Values estimated by a neural network for possibly hypothetical materials:

Task: estimate the ML-r2SCAN+rVV10 result for amorphous P8As7Nb85 (remark: a learned potential made the glass).
Answer: Young's modulus 135 GPa

Q: What does ML-r2SCAN+rVV10 give for melt-quenched amorphous 28.2In₂O₃–52.6ZnO–19.2TeO₂ (mol%) (remark: a learned potential made the glass)?
A: The Young's modulus is 90 GPa.

Task: estimate the ML-r2SCAN+rVV10 result for melt-quenched amorphous 81.6SiO₂–16.3GeO₂–2Nb₂O₅ (mol%) (remark: a learned potential made the glass).
Answer: Young's modulus 62 GPa

Q: What does ML-r2SCAN+rVV10 give for melt-quenched amorphous Si₀.₇₆Al₀.₂₄O₀.₂₄N₁.₀₉₃ (remark: a learned potential made the glass)?
A: The Young's modulus is 228 GPa.